Surrogate-model predictions

4H-SiC (P63mc), Cl on C's site next to interstitial Na by ML-predicted DFT-HSE06 -> binding energy E_b for (Cl_C–Na_i) (q = +2) from Cl_C (q = +1) + Na_i (q = +1) (> 0 is attractive) 0.16 eV
ferroelectric orthorhombic HfO2, Re–B defect pair (Re_Hf–B_Hf) by ML-estimated DFT-HSE06 (remark: shallow levels aren't counted) -> triple donor level (2+/3+) above E_v 0.58 eV